At the ML-r²SCAN+rVV10 with HSE06 band edges level, a W (110) coating on YVO₄ (100) shows an Ec − EF at the interface of 0.39 eV.

According to ML-r²SCAN+rVV10 with HSE06 band edges, a Be (0001) coating on ScN (001) has an Ec − EF at the interface of 0.12 eV.

At the ML-r²SCAN+rVV10 with HSE06 band edges level, a Pb (001) coating on La₂SiO₅ (1̄01) shows an Ec − EF at the interface of 2.84 eV.

At the ML-r²SCAN+rVV10 with HSE06 band edges level, Cu(001) on MgF2(100) (rutile structure) shows an Ec − EF at the interface of 2.56 eV.

At the ML-r²SCAN+rVV10 with HSE06 band edges level, a TiN (001) coating on LiYF₄ (101) shows an Ec − EF at the interface of 2.59 eV.

According to ML-r²SCAN+rVV10 with HSE06 band edges, an Ir (111) coating on LaOBr (001) has an Ec − EF at the interface of 2.14 eV.

At the ML-r²SCAN+rVV10 with HSE06 band edges level, a Pb (111) coating on InTaO₄ (010) shows an Ec − EF at the interface of 1.93 eV.

At the ML-r²SCAN+rVV10 with HSE06 band edges level, an Ir (001) coating on Hf-ended SrHfO₃ (010) shows an Ec − EF at the interface of 3.06 eV.

According to ML-r²SCAN+rVV10 with HSE06 band edges, CuAu(101) on MgF2(110) (rutile structure) has an Ec − EF at the interface of 3.19 eV.

At the ML-r²SCAN+rVV10 with HSE06 band edges level, a V (110) coating on CaWO₄ (112) shows an Ec − EF at the interface of 1.07 eV.

At the ML-r²SCAN+rVV10 with HSE06 band edges level, a Pt (111) coating on rutile-type GeO₂ (110) shows an Ec − EF at the interface of 0.97 eV.

According to ML-r²SCAN+rVV10 with HSE06 band edges, an Ag (111) coating on Nb₂O₅ (100) has an Ec − EF at the interface of 0.28 eV.